Within ML-r2SCAN, orthorhombic La3CoGe3 (space group Imm2) is found to have a lead of parallel spins over the best other order of -5 meV per magnetic atom.

The Va_P defect in monoclinic Ba4Te12P5S3 (space group C2/c) (growth conditions giving the lowest defect formation energy) was studied in ML-r²SCAN+rVV10 with HSE06 band edges (remark: further charges may be stable), where its formation energy with Fermi level at valence band top (charge 0) equals 1.41 eV.

Within ML-r²SCANh, LuY3Dy8Ta4O28 (space group P2/m) (remark: 4f levels left out) is found to have a predicted band gap with spin-orbit coupling of 5.06 eV.

Within ML-r²SCAN+rVV10, tetragonal NiHf4Te3 (space group P4/nmm) is found to have an elastic constant (C12) of 56 GPa.